Estimates, from a fitted model

# ML-estimated E_g [eV]; ML-estimated energy of formation [eV/atom]
LiLa2NbS6 | 1.30, -1.84
Ba2CoTiO6 | 1.57, -2.74
EuDy0.95Nb0.05O3 | 3.67, -3.69
SrCaZnSb2 | 0.62, -0.90
Cr10Pb6S20.37O0.63 | 0.95, -0.80
Mg3N1.6Sb0.4 | 1.73, -0.85
Mn(BrO3)2 [Pbca, #61] | 2.56, -0.43
AgBi(SnSe3)2 | 0.90, -0.36
BaAg2Si0.05Ge0.95S4 | 2.07, -0.92
CsLi0.04W1.96O6 [Fd-3m, #227] | 2.70, -2.26
Cs3Sb1.5Bi0.5Br9 | 2.42, -1.31
K3Nb2AsSe10.9S0.1 | 1.51, -0.79
PtI2 | 1.66, -0.16
TeI3.4Cl0.6 | 1.40, -0.18
TbSi0.6HC2.4O6 | 5.28, -2.08
Ce1.8La0.2S3 [P-3m1] | 1.49, -2.42
AgH | 2.02, 0.19
ordered Cs0.5RbLi0.5S3 | 2.41, -0.99
K3P0.25As0.75 | 0.92, -0.47
SrHgGeS4 | 3.01, -0.99
Zr0.97Te0.03O2 | 5.14, -3.75
AlAs0.82N0.18 | 1.63, -0.66
AgSr2InS4 | 2.27, -1.47
Ca2.15Er1.85Bi3 [I-43d, #220] | 0.14, -0.96